Estimated by a model fitted to DFT

Compound  Method  Work of separation [J/m²]
Pm-3m BaMoO3(111) on P63mc MoN(11-20)  ML-r²SCAN+rVV10  3.91